Estimated by a model fitted to DFT

crystal; functional; remark; work of interfacial separation [J/m²]
TiSi₂ (001) (Fddd) covered by Heusler Co₂FeGa (111); surrogate r2SCAN+rVV10; -; 4.48
orthorhombic InS (010) covered by β-Ta₂N (0001); surrogate r2SCAN+rVV10; this method failed a lab check: work of separation; 3.74
Fm-3m Pt(110) on Pm-3m NbIr3(100); surrogate r2SCAN+rVV10; -; 5.34
Cmcm HfGe2(021) on P6222 NbGe2(0001); surrogate r2SCAN+rVV10; -; 2.21